Machine-learning estimates, not calculations

crystal; symmetry; case; functional; remark; result
zirconia; #14; V_Zr-mediated Sb_Zr diffusion, monoclinic, charge state -3; estimated DFT-r2SCAN; -; migration barrier 2.77 eV
zinc oxide; -; complex of a Ga atom occupying an O lattice site and a Sc atom occupying a Zn lattice site (GaO–ScZn); ML-DFT-HSE06; -; binding energy (positive if they attract) (Ga_O(+1) + Sc_Zn(+1) → Ga_O–Sc_Zn(+2)) -0.33 eV
diamond cubic Si; Fd-3m; interstitial Cu next to interstitial Fe; ML-estimated DFT-HSE06; shallow levels aren't counted; transition level above valence band (+2/+1) 0.29 eV
4H-SiC; P63mc; vacancy of C next to interstitial Co; ML-DFT-HSE06; -; binding energy (positive if they attract) (v_C(+1) + Co_i(+1) → v_C–Co_i(+2)) 1.33 eV
aluminum nitride; -; complex of a La atom occupying an Al lattice site and an Y atom occupying an Al lattice site (LaAl–YAl); ML-predicted DFT-HSE06; -; binding energy (positive if they attract) (between neutral defects) -0.04 eV
anatase (titanium dioxide); -; complex of an Al atom occupying a Ti lattice site and a Zn atom occupying a Ti lattice site (AlTi–ZnTi); ML-DFT-HSE06; -; binding energy (positive if they attract) (Fermi level at mid-gap) -0.06 eV
C; Fd-3m; Nb on C's site next to interstitial Na; ML-DFT-HSE06; shallow levels aren't counted; transition level above valence band (+2/+1) 2.16 eV
indium phosphide; -; complex of a Sn atom occupying an In lattice site and interstitial Cu (Sn_In–Cu_i); ML-predicted DFT-HSE06; -; binding energy (positive if they attract) (Fermi level at the valence band's top) -0.32 eV
HZO; #7; complex of an As atom occupying a Hf lattice site and a C atom occupying a Hf lattice site (AsHf–CHf), ordered alloy; ML-predicted DFT-HSE06; shallow levels aren't counted; transition level above valence band (+4/+3) 0.41 eV
YAG; #230; Mo_i diffusion, garnet, charge state +2; surrogate DFT-HSE06; -; migration barrier 1.24 eV
GeO2; P42/mnm; Cu migration by the vacancy mechanism, rutile, on Ge's site, paired with a vacancy of Ge, charge -6; surrogate DFT-r2SCAN; -; migration barrier 2.21 eV
gallium arsenide; -; complex of a N atom occupying an As lattice site and interstitial Cu (N_As–Cu_i); ML-predicted DFT-HSE06; -; binding energy (positive if they attract) (Fermi level at mid-gap) 0.19 eV
aluminum arsenide; -; interstitial vanadium diffusion, charge state 0; ML-estimated DFT-r2SCAN; -; migration barrier 1.5 eV
α-tin monoxide; #129; complex of a C atom occupying a Sn lattice site and a Sc atom occupying a Sn lattice site (CSn–ScSn); ML-estimated DFT-HSE06; -; binding energy (positive if they attract) (C_Sn(0) + Sc_Sn(+1) → C_Sn–Sc_Sn(+1)) 0.67 eV
gallium nitride; -; complex of a Sc atom occupying a Ga lattice site and interstitial Cl (Sc_Ga–Cl_i); ML-estimated DFT-HSE06; -; binding energy (positive if they attract) (between neutral defects) 0.56 eV
gallium antimonide; -; V_Ga-mediated W_Ga diffusion, charge state 0; ML-estimated DFT-r2SCAN; -; migration barrier 1.93 eV
cubic yttrium oxide; #206; complex of a C atom occupying an Y lattice site and interstitial Cl (C_Y–Cl_i); estimated DFT-HSE06; shallow levels aren't counted; transition level above valence band (+1/0) 2.28 eV
boron nitride; #216; complex of a Cd atom occupying a B lattice site and a Li atom occupying a B lattice site (CdB–LiB); ML-predicted DFT-HSE06; shallow levels aren't counted; transition level above valence band (-1/-2) 2.01 eV
c-indium oxide; -; complex of a Ca atom occupying an In lattice site and the O vacancy (CaIn–VO); surrogate DFT-HSE06; -; binding energy (positive if they attract) (between neutral defects) 2.93 eV
disilicon dinitride oxide; #36; complex of a Nb atom occupying a Si lattice site and interstitial K (Nb_Si–K_i); ML-estimated DFT-HSE06; shallow levels aren't counted; transition level below conduction band (+2/+1) 4.12 eV
fluorite calcium fluoride; -; complex of a Zn atom occupying a Ca lattice site and interstitial H (Zn_Ca–H_i); ML-DFT-HSE06; -; binding energy (positive if they attract) (Zn_Ca(-2) + H_i(-1) → Zn_Ca–H_i(-3)) -0.42 eV
HfO2; P21/c; Sc migration by the interstitial mechanism, monoclinic, charge +1; surrogate DFT-r2SCAN; -; migration barrier 2.4 eV
monoclinic gallium oxide; -; complex of a Cd atom occupying a Ga lattice site and the Ga vacancy (CdGa–VGa); ML-DFT-HSE06; -; binding energy (positive if they attract) (Cd_Ga(-1) + v_Ga(-2) → Cd_Ga–v_Ga(-3)) -0.37 eV
β-silicon nitride; #176; complex of a Ta atom occupying a Si lattice site and interstitial Mn (Ta_Si–Mn_i); surrogate DFT-HSE06; -; binding energy (positive if they attract) (Ta_Si(-1) + Mn_i(0) → Ta_Si–Mn_i(-1)) 1.44 eV